ML estimates for known or invented materials.

BP(001)–Ti₂N interface | ML-r²SCAN | interface energy 1.35 J m⁻²
AlGaN₂(10-10)–Pd₅In₃ interface | ML-r²SCAN | interface energy 1.91 J m⁻²
ErAs on AlN(000-1) | ML-r²SCAN | interface energy 2.10 J m⁻²
Fe3Ge on SiGe(110) | ML-r²SCAN | interface energy 2.09 J m⁻²
AlP(001)–Ti₅Si₃ interface | ML-r²SCAN | interface energy 0.71 J m⁻²
InGaAs₂(001)–RhGa interface | ML-r²SCAN | interface energy 0.97 J m⁻²
Ti3Sb on InAlAs2(001) | ML-r²SCAN | interface energy -0.02 J m⁻²
Au3Cu on Si(001) | ML-r²SCAN | interface energy 0.47 J m⁻²